Within ML-PBEsol + SOC, LaPdSn (P-62m) is found to have an intrinsic resistivity at 300 K of 49 micro-ohm cm. cubic CaO(100) on orthorhombic LaYO3(110) was studied in ML-r²SCAN+rVV10 with HSE06 band edges, where its valence band offset (CaO relative to LaYO3) equals 0.19 eV. monoclinic ZnSc3O5 (C2/m) was studied in ML-r²SCAN, where its formation enthalpy equals -3.25 eV atom⁻¹. Within ML-HSE, the (331) surface of cubic dimagnesium germanide (Mg2Ge) (Fm-3m) (from the bulk band edges) is found to have a valence band maximum below the vacuum level of 3.75 eV.